Output of a DFT surrogate for known or invented materials (not simulated directly)

According to ML-r2SCAN+rVV10, Si0.64Mg0.21Y0.08B0.07O0.312N0.935 glass (remark: a learned potential made the glass) has a formation energy of -1.61 eV/atom.

According to ML-r2SCAN+rVV10, 87SiO2·9.3ZrO2·3.6P2O5 glass (remark: a learned potential made the glass) has a formation energy of -2.97 eV/atom.

At the ML-r2SCAN+rVV10 level, Sb26Te20Se30S24 glass (remark: a learned potential made the glass) shows a formation energy of -0.06 eV/atom.

According to ML-r2SCAN+rVV10, Te64S36 glass (remark: a learned potential made the glass) has a formation energy of 0.13 eV/atom.

At the ML-r2SCAN+rVV10 level, 59.2SiO2·25.4Ta2O5·15.5Al2O3 glass (remark: a learned potential made the glass) shows a formation energy of -3.00 eV/atom.

According to ML-DFT (r2SCAN), glassy Ni65Co11B24 (remark: a learned potential made the glass) has a formation energy of -0.07 eV/atom.

At the ML-r2SCAN+rVV10 level, Ge26As16Te23Se35 glass (remark: a learned potential made the glass) shows a formation energy of -0.05 eV/atom.

At the ML-r2SCAN+rVV10 level, Y0.52Si0.37Al0.11O1.332N0.235 glass (remark: a learned potential made the glass) shows a formation energy of -3.19 eV/atom.